Learned estimates of DFT results for materials that may not exist (not first-principles results)

ML-r2SCAN+U+rVV10 run on o-thulium manganite (remark: without LO-TO splitting) finished: highest phonon wavenumber at q = 0 (without LO–TO splitting) = 637 cm⁻¹
ML-r2SCAN+rVV10 run on tantalum oxyphosphate (space group C2/c) (remark: without LO-TO splitting) finished: highest phonon wavenumber at q = 0 (without LO–TO splitting) = 1171 cm⁻¹
ML-DFT (r2SCAN) run on Si15O8N14 (space group P1) (remark: without LO-TO splitting) finished: highest phonon wavenumber at q = 0 (without LO–TO splitting) = 1162 cm⁻¹
ML-DFT (r2SCAN) run on Be7SiSb2P4 (space group P-42_1m) (remark: without LO-TO splitting) finished: highest phonon wavenumber at q = 0 (without LO–TO splitting) = 621 cm⁻¹
ML-r2SCAN+rVV10 run on NaCuCdGeSi4 (space group I41/amd) (remark: without LO-TO splitting) finished: highest phonon wavenumber at q = 0 (without LO–TO splitting) = 426 cm⁻¹
ML-r2SCAN+U run on MgMn3F8 (space group I4/m) (remark: without LO-TO splitting) finished: highest phonon wavenumber at q = 0 (without LO–TO splitting) = 478 cm⁻¹
ML-DFT (r2SCAN) run on CaBi2B4O10 (space group Pmmn) (remark: without LO-TO splitting) finished: highest phonon wavenumber at q = 0 (without LO–TO splitting) = 1380 cm⁻¹
ML-r2SCANh run on Sr8AuSn7O24 (space group P-1) (remark: without LO-TO splitting) finished: highest phonon wavenumber at q = 0 (without LO–TO splitting) = 768 cm⁻¹
ML-DFT (r2SCAN) run on Pd6Sn2As (space group P-62m) (remark: without LO-TO splitting) finished: highest phonon wavenumber at q = 0 (without LO–TO splitting) = 230 cm⁻¹
ML-PBEsol+U run on MgCoAsF (space group P4/nmm) (remark: without LO-TO splitting) finished: highest phonon wavenumber at q = 0 (without LO–TO splitting) = 369 cm⁻¹
ML-DFT (r2SCAN) run on In5Mg3F12 (space group P-62m) (remark: without LO-TO splitting) finished: highest phonon wavenumber at q = 0 (without LO–TO splitting) = 462 cm⁻¹
ML-r2SCAN+rVV10 run on AgSn2GaO6 (space group C2/c) (remark: without LO-TO splitting) finished: highest phonon wavenumber at q = 0 (without LO–TO splitting) = 795 cm⁻¹
ML-r2SCAN+rVV10 run on FrRb12Pb2Cl15 (space group P-42_1c) (remark: without LO-TO splitting) finished: highest phonon wavenumber at q = 0 (without LO–TO splitting) = 182 cm⁻¹
ML-hybrid DFT (HSE06) run on Li4TaSb3O12 (space group P2_13) (remark: without LO-TO splitting) finished: highest phonon wavenumber at q = 0 (without LO–TO splitting) = 868 cm⁻¹
ML-DFT (r2SCAN) run on HgZn15O16 (space group Cm) (remark: without LO-TO splitting) finished: highest phonon wavenumber at q = 0 (without LO–TO splitting) = 565 cm⁻¹
ML-r2SCAN+rVV10 run on Pu3AlCuSe7 (space group P6_3) (remark: without LO-TO splitting) finished: highest phonon wavenumber at q = 0 (without LO–TO splitting) = 364 cm⁻¹
ML-DFT (r2SCAN) run on Zn2SnGePd4Pt2 (space group P4mm) (remark: without LO-TO splitting) finished: highest phonon wavenumber at q = 0 (without LO–TO splitting) = 227 cm⁻¹
ML-DFT (r2SCAN) run on Cu3Sc2AlO6 (space group R-3c) (remark: without LO-TO splitting) finished: highest phonon wavenumber at q = 0 (without LO–TO splitting) = 760 cm⁻¹
ML-r2SCAN+U run on PtNi(BO3)2 (space group R-3) (remark: without LO-TO splitting) finished: highest phonon wavenumber at q = 0 (without LO–TO splitting) = 1271 cm⁻¹
ML-DFT (r2SCAN) run on CuGa5Se4 (space group I-4) (remark: without LO-TO splitting) finished: highest phonon wavenumber at q = 0 (without LO–TO splitting) = 253 cm⁻¹
ML-DFT (r2SCAN) run on Ca2YSbO6 (space group P21) (remark: without LO-TO splitting) finished: highest phonon wavenumber at q = 0 (without LO–TO splitting) = 716 cm⁻¹
ML-DFT (r2SCAN) run on Mg2CoGa3S8 (space group R-3m) (remark: without LO-TO splitting) finished: highest phonon wavenumber at q = 0 (without LO–TO splitting) = 409 cm⁻¹
ML-r2SCAN+rVV10 run on K5RbPa2Cu4Te8S2 (space group Pc) (remark: without LO-TO splitting) finished: highest phonon wavenumber at q = 0 (without LO–TO splitting) = 299 cm⁻¹
ML-r2SCAN+rVV10 run on cubic Ca3PCl3 (remark: without LO-TO splitting) finished: highest phonon wavenumber at q = 0 (without LO–TO splitting) = 277 cm⁻¹
ML-DFT (r2SCAN) run on Mg2CuGa8 (space group C222) (remark: without LO-TO splitting) finished: highest phonon wavenumber at q = 0 (without LO–TO splitting) = 252 cm⁻¹
ML-r2SCAN+rVV10 run on C15H15N3O5S (space group Pm) (remark: without LO-TO splitting) finished: highest phonon wavenumber at q = 0 (without LO–TO splitting) = 3319 cm⁻¹
ML-DFT (r2SCAN) run on CaAg2SiS4 (space group I222) (remark: without LO-TO splitting) finished: highest phonon wavenumber at q = 0 (without LO–TO splitting) = 508 cm⁻¹
ML-r2SCAN+rVV10 run on Rb2Hg2PtBr8 (space group C2/m) (remark: without LO-TO splitting) finished: highest phonon wavenumber at q = 0 (without LO–TO splitting) = 249 cm⁻¹
ML-r2SCAN+D4 run on aluminum iodide (space group C2/m) (remark: without LO-TO splitting) finished: highest phonon wavenumber at q = 0 (without LO–TO splitting) = 359 cm⁻¹
ML-DFT (r2SCAN) run on Cs2AgRhF6 (space group C2) (remark: without LO-TO splitting) finished: highest phonon wavenumber at q = 0 (without LO–TO splitting) = 528 cm⁻¹
ML-r2SCAN+U run on BaCaFe2O5 (space group P4/mmm) (remark: without LO-TO splitting) finished: highest phonon wavenumber at q = 0 (without LO–TO splitting) = 668 cm⁻¹
ML-DFT (r2SCAN) run on NaBe4Al2Bi8O18Cl3 (space group P4_2nm) (remark: without LO-TO splitting) finished: highest phonon wavenumber at q = 0 (without LO–TO splitting) = 940 cm⁻¹